## PbHf0.5Sn0.5O3/LaSc0.5Y0.5O3 on SrTiO3(001)
an ML model of a dielectric-dependent hybrid with spin–orbit coupling results
remark: this method failed a lab check
electron barrier from the first layer into the second: 2.79 eV